Surrogate-model predictions for possibly hypothetical materials:

ML-r²SCAN run on Sr2CdWO6 in I4/m, #87 finished: bulk modulus = 137 GPa
ML-r²SCAN run on Al24SnGe4MoO48 in P-4, #81 finished: bulk modulus = 198 GPa